bismuth(0001) on an α-cristobalite-structured silica(111) substrate; ML-r2SCAN+rVV10 (remark: this method failed a lab check); separation work: 0.3 J/m2
Ti2Ni9Te (Cmc21); ML-r²SCAN; formation energy: -0.3 eV per atom
Co6Ir2C (P6_3/mmc, No. 194); ML-r²SCAN; K_0: 249 GPa
yttrium deposited on AlGaN2(0001); ML-r²SCAN; specific interface energy γ_i: -2.0 J/m2
Y3Co2Cu4 (C2/m, No. 12); ML-r²SCAN; estimated band-gap energy: 0.0 eV
LiAtIBr (Fmm2, No. 42); ML-r2SCAN+rVV10; hole mass: 0.9 m₀
Se2Cu2Hg (R-3m, No. 166), (0001)-oriented surface; ML-RPBE; H adsorption energy (RPBE): 0.6 eV
amorphous Sc0.7P0.3O1.8 on monolayer WSe2; ML-r2SCAN with hybrid band edges (remark: a learned potential made the glass; this method failed a lab check); conduction band offset (Sc0.7P0.3O1.8 minus WSe2): 2.0 eV
melt-quenched amorphous SiB0.118N0.353 (2.588 g/cc); ML-r²SCAN (remark: a learned potential made the glass); static dielectric constant: 16
CoC2O4·4H2O (P-1), C migration by the interstitial mechanism, charge: 2, path: the easiest; ML-HSE06 on a learned potential's paths; migration energy barrier: 0.8 eV
gallium(010) on a polar orthorhombic hafnia-structured hafnium oxide (100) substrate; ML-r2SCAN+rVV10 (remark: this method failed a lab check); separation work: 0.9 J/m2
ruthenium in hexagonal close-packed cobalt at 800 K; ML-r²SCAN; free energy change per solute atom on segregation from the bulk to grain boundaries: -0.2 eV